Properties predicted by machine learning for known or invented materials.

Q: What does ML-r²SCAN+rVV10 give for monolayer PtS2 on 1T-TaS2?
A: The W<sub>ad</sub> (unrelaxed) is 0.28 J/m^2.

Task: estimate the ML-r²SCAN+rVV10 result for 1L indium monoselenide in contact with vanadium ditelluride.
Answer: W<sub>ad</sub> (unrelaxed) 0.25 J/m^2